Compound; Symmetry; Method; Maximum local magnetic moment [μB]
PBiFeHfO6; R3; ML-r²SCAN+U; 3.4
Co3O2F4; P-1; ML-r²SCANh; 3.0
FeRuPt; Imma; ML-r2SCAN; 3.2
CuMo(AsO₄)F₂; Cmcm; ML-r²SCAN+rVV10; 0.8